These calculated values have been blurred a little, so none is exact.

In approximate r2SCAN meta-GGA, the migration barrier (within the (0 0 1) plane) associated with B migration by the interstitial mechanism in AlN (P63mc, wurtzite, charge -1, unpaired electrons: 2) (remark: If the spin changes on the way, to 0 unpaired electrons, the barrier in r2SCAN could be as low as 0.70 eV; In HSE06 the form with 0 unpaired electrons is 0.08 eV lower, and its own barrier is 0.64 eV) is about 1.73 eV.
What does approximate r2SCAN meta-GGA give for the segregation energy at the deepest site of Ru in Al at 750 K? -0.46 eV.
We report the approximate HSE06 with spin–orbit coupling hole barrier from the first layer into the second for Hg0.5625Zn0.4375S/ZnSe on GaAs(001) as -0.1 eV.
In this work, the segregation energy (from the interior of Si0.75Ge0.25) for interstitial Cu at the Si<sub>0.75</sub>Ge<sub>0.25</sub>/Si(001) interface (1.69 × 10¹⁴ atoms per square centimeter) (remark: the alloy is an ordered stand-in) at the approximate r2SCAN meta-GGA level is -0.11 eV.
Within approximate HSE06 with spin–orbit coupling, the segregation energy from the bulk for As for Si in plane 3 (site 1, with 4 Si as neighbours) at a contact of amorphous Mo0.33Si0.67 on Si, sample 1 comes to about -0.64 eV.
We report the approximate HSE06 hybrid DFT binding energy (positive if they attract) (between neutral defects) for the complex formed by a substitutional F impurity at the O site and the O self-interstitial in o-HfO<sub>2</sub> (Pca2<sub>1</sub>) (remark: the host may rearrange around F_O–O_i(0)) as 3.55 eV.
Approximate r²SCAN+rVV10 puts the work of separation for CuAu(101) on BeO(10−10) (wurtzite structure) (remark: this method failed a lab check: a work of adhesion's change between two substrates) at about 0.7 J/m².
What does approximate r²SCAN+rVV10 with HSE06 band edges give for the conduction offset (film less substrate) of Fm-3m Ar(111) on R3m MoS2(0001)? 3.6 eV.
The approximate r²SCAN with HSE06 band edges data give the hole barrier for ZrO<sub>2</sub> with a crystalline W<sub>3</sub>YN<sub>4</sub> metal gate, interfacial oxygen 4.5 nm⁻² (remark: a learned potential made the glass; doubtful) as 3.8 eV.
Property: segregation energy (from the interior of Ge); system: Pb substituting for Ge or Si at the interface between Si<sub>0.5</sub>Ge<sub>0.5</sub> and the Ge(001) substrate (1.55 × 10¹⁴ atoms per square centimeter) (remark: the alloy is an ordered stand-in); approximate HSE06 hybrid DFT value: -0.1 eV.
In the approximate HSE06 with spin–orbit coupling description of S in a void of the film (site 2, with 1 Ti and 4 Si as neighbours) at a contact of amorphous Ti0.50Si0.50 on Si, sample 1, the shift of the electron barrier is about 0.1 eV.
Note on the interface of LaInO<sub>3</sub> with CaZrO<sub>3</sub>, coherently strained to (001)-oriented LaInO<sub>3</sub>: hole barrier from the first layer into the second with approximate dielectric-dependent hybrid with spin–orbit coupling is about 0.24 eV.
The short answer is that the approximate r2SCAN meta-GGA upper bound on the migration barrier (within the (1 0 0) plane) for Ta migration by the vacancy mechanism in ZrO2 (P21/c, monoclinic, on Zr's site, paired with a vacancy of Zr, charge -3) is 3.43 eV.
The approximate r²SCAN+rVV10 with HSE06 band edges result for the valence offset (film less substrate) of Fd-3m Ge(110) on Pm-3m Ca3SnO(110) is about -0.63 eV.
The binding energy (positive if they attract) (between neutral defects) that approximate HSE06 hybrid DFT assigns to the complex formed by a substitutional B impurity at the Ge site and a substitutional Sn impurity at the Ge site in zinc-blende GeSi (alloy with ordered site occupancy) (remark: B_Ge–Sn_Ge(-1) can rearrange into a lower defect; Sn_Ge(0) can rearrange into a lower defect) is 0.0 eV.
Entry for the complex formed by a substitutional B impurity at the Si site and a vacant O site in quartz (O<sub>2</sub>Si) (P3<sub>2</sub>21): approximate HSE06 hybrid DFT binding energy (positive if they attract) (between neutral defects) = about 3.19 eV.
According to approximate HSE06 hybrid DFT, the binding energy (positive if they attract) (F_O(+1) + Zr_Si(0) → F_O–Zr_Si(+1)) for the complex formed by a substitutional F impurity at the O site and a substitutional Zr impurity at the Si site in α-quartz O<sub>2</sub>Si equals 1.10 eV.
Approximate r²SCAN+rVV10 work of separation for Nb<sub>2</sub>Se<sub>3</sub>(10-1) on top of RuP<sub>2</sub>(010) (remark: this method failed a lab check: work of separation): about 0.62 J/m².
